Learned estimates of DFT results for possibly hypothetical materials (not calculations):

compound; space group; theory; result
C3Sc4; I-43d; ML-r2SCAN; Frohlich coupling strength for holes 0.32
Ag6DyNi6; P6/mmm; ML-r2SCAN; cell volume per atom 14.9 Å³/atom
CaHfN4Sc2; P2/m; ML-r2SCAN+rVV10; elastic constant C13 87 GPa
Co2P2Pd7Pt2Te; I4/mmm; ML-r2SCAN; bare conduction-electron plasma energy Ep 3.50 eV